Estimated by a model fitted to DFT

[ML-estimated HSE06] 3C-silicon carbide (No. 216), defect pair of S on the C site and a Ni interstitial defect: complex binding energy (positive if bound) for neutral defects = 0.11 eV